{"formula": "Li(110)/Ta2O5(100)", "xc": "ML-r2SCAN+rVV10", "remark": "this method failed a lab check", "W_sep [J m⁻²]": 1.69}
{"formula": "Pb(111) on BaF2(111) (fluorite structure)", "xc": "ML-r2SCAN+rVV10", "remark": "this method failed a lab check", "W_sep [J m⁻²]": 0.29}
{"formula": "TiN(001)/YB6(111)", "xc": "ML-r2SCAN+rVV10", "remark": "this method failed a lab check", "W_sep [J m⁻²]": 1.31}
{"formula": "Ta(110)/Si2N2O(110)", "xc": "ML-r2SCAN+rVV10", "remark": "this method failed a lab check", "W_sep [J m⁻²]": 2.67}
{"formula": "Fe(110) on Ti-ended Ti5Si3(0001) (Mn5Si3 structure)", "xc": "ML-r2SCAN+rVV10", "remark": "this method failed a lab check", "W_sep [J m⁻²]": 3.66}
{"formula": "Re(0001)/YOF(0001)", "xc": "ML-r2SCAN+rVV10", "remark": "this method failed a lab check", "W_sep [J m⁻²]": 0.56}
{"formula": "CuAu(101) on ZnO(11−20) (wurtzite structure)", "xc": "ML-r2SCAN+rVV10", "remark": "this method failed a lab check", "W_sep [J m⁻²]": 1.24}
{"formula": "Sn(100)/Bi2O3(010)", "xc": "ML-r2SCAN+rVV10", "remark": "this method failed a lab check", "W_sep [J m⁻²]": 0.45}
{"formula": "Co(0001)/TaSi2(0001)", "xc": "ML-r2SCAN+rVV10", "remark": "this method failed a lab check", "W_sep [J m⁻²]": 4.69}
{"formula": "Sn(100)/IrO2(100)", "xc": "ML-r2SCAN+rVV10", "remark": "this method failed a lab check", "W_sep [J m⁻²]": 2.37}
{"formula": "Ag(111)/Nb2O5(110)", "xc": "ML-r2SCAN+rVV10", "remark": "this method failed a lab check", "W_sep [J m⁻²]": 0.74}
{"formula": "Ga(010)/PdSi(111)", "xc": "ML-r2SCAN+rVV10", "remark": "this method failed a lab check", "W_sep [J m⁻²]": 2.14}
{"formula": "Pb(111)/CdF2(110)", "xc": "ML-r2SCAN+rVV10", "remark": "this method failed a lab check", "W_sep [J m⁻²]": 0.71}
{"formula": "Pb(001) on SnO2-ended BaSnO3(001) (cubic perovskite structure)", "xc": "ML-r2SCAN+rVV10", "remark": "this method failed a lab check", "W_sep [J m⁻²]": 0.86}
{"formula": "Mg(0001)/Ta2C(0001)", "xc": "ML-r2SCAN+rVV10", "remark": "this method failed a lab check", "W_sep [J m⁻²]": 2.87}
{"formula": "Ga(010)/Sr-terminated SrHfO3(101)", "xc": "ML-r2SCAN+rVV10", "remark": "this method failed a lab check", "W_sep [J m⁻²]": 1.13}
{"formula": "Sr(001)/LaB6(111)", "xc": "ML-r2SCAN+rVV10", "remark": "this method failed a lab check", "W_sep [J m⁻²]": 1.18}
{"formula": "Zn(0001)/anatase-structured TiO2(001)", "xc": "ML-r2SCAN+rVV10", "remark": "this method failed a lab check", "W_sep [J m⁻²]": 0.62}
{"formula": "Rh(001)/TaSi2(10−11)", "xc": "ML-r2SCAN+rVV10", "remark": "this method failed a lab check", "W_sep [J m⁻²]": 5.10}
{"formula": "Sr(001)/Sc2Si2O7(111)", "xc": "ML-r2SCAN+rVV10", "remark": "this method failed a lab check", "W_sep [J m⁻²]": 0.95}
{"formula": "Ga(010)/Mo2N(100)", "xc": "ML-r2SCAN+rVV10", "remark": "this method failed a lab check", "W_sep [J m⁻²]": 2.50}
{"formula": "Au(001)/MgSiN2(100)", "xc": "ML-r2SCAN+rVV10", "remark": "this method failed a lab check", "W_sep [J m⁻²]": 1.61}
{"formula": "Cu(001)/SnO2(110)", "xc": "ML-r2SCAN+rVV10", "remark": "this method failed a lab check", "W_sep [J m⁻²]": 1.74}
{"formula": "CuZn(110)/KBr(001)", "xc": "ML-r2SCAN+rVV10", "remark": "this method failed a lab check", "W_sep [J m⁻²]": 0.31}
{"formula": "Ir(111)/TaN-terminated Ta2N(10−11)", "xc": "ML-r2SCAN+rVV10", "remark": "this method failed a lab check", "W_sep [J m⁻²]": 3.78}
{"formula": "Na(110)/Ta2O5(111)", "xc": "ML-r2SCAN+rVV10", "remark": "this method failed a lab check", "W_sep [J m⁻²]": 0.99}
{"formula": "Ba(110)/ScPO4(100)", "xc": "ML-r2SCAN+rVV10", "remark": "this method failed a lab check", "W_sep [J m⁻²]": 0.90}
{"formula": "Ce(001)/CaWO4(001)", "xc": "ML-r2SCAN+rVV10", "remark": "this method failed a lab check", "W_sep [J m⁻²]": 1.56}
{"formula": "AgMg(110)/SnO2(110)", "xc": "ML-r2SCAN+rVV10", "remark": "this method failed a lab check", "W_sep [J m⁻²]": 1.92}
{"formula": "Pd(001)/TiB(210)", "xc": "ML-r2SCAN+rVV10", "remark": "this method failed a lab check", "W_sep [J m⁻²]": 4.76}
{"formula": "Ba(110) on CaZrO3(001) (orthorhombic perovskite structure)", "xc": "ML-r2SCAN+rVV10", "remark": "this method failed a lab check", "W_sep [J m⁻²]": 0.90}
{"formula": "Zr(0001)/Pt2Si(100)", "xc": "ML-r2SCAN+rVV10", "remark": "this method failed a lab check", "W_sep [J m⁻²]": 4.36}